formula; symmetry; method; Poisson ratio
Mo2Rh9Cd; P4/mmm, #123; ML-r2SCAN; 0.276
MgGe2O5; Cmce, #64; ML-r2SCAN; 0.291
Ti4NbGa5; P4/mmm, #123; ML-r2SCAN; 0.252
La4SbGe2Te; P2/m, #10; ML-r²SCAN+rVV10; 0.274